To the reader: each result here is what a machine-learned model estimates the named functional would give, not a calculation or measurement. Some random noise has been added.

For the H(O)–Hf(i) pair in α-quartz germanium(IV) oxide, the ML-estimated HSE06 binding energy (neutral pair from neutral constituents, positive if bound) is about 1.2 eV.
The ML-estimated r2SCAN result for the segregation energy per dopant atom of the ErGa3/germanium (001) heterointerface hosting interstitial Ag (remark: an idealized interface) is about -2.8 eV.
For reference, the ML-estimated r2SCAN energy of segregation (dopant at the optimal interface site minus dopant in the semiconductor) for Co at an interstitial site in the interfacial region of tungsten/germanium (111) (remark: an idealized interface) is about -2.7 eV.
According to ML-estimated HSE06, the binding energy (positive if they attract) (between neutral defects) for a Sn atom occupying a Ge lattice site adjacent to the Ge vacancy (Sn_Ge–V_Ge) in zinc-blende GeSi (an ordered alloy) equals 1.19 eV.
At the ML-estimated HSE06 level, the E_bind (neutral defects, > 0 is attractive) for the P–Ru complex (P_O–Ru_i) in wurtzite BeO is 6.1 eV.
Within ML-estimated HSE06, the E$_{b}$ for neutral pair from neutral constituents (energy cost of separating the pair) for Si-site Mn paired with Ge-site Zr in zinc-blende GeSi (chemically ordered alloy) comes to 1.7 eV.
Question: For a complex of one vacancy and one Sb and one C on adjoining lattice sites in diamond cubic Si (Fd-3m) (remark: all defects neutral), what is the total cluster binding energy in ML-estimated HSE06? Answer: 2.2 eV.
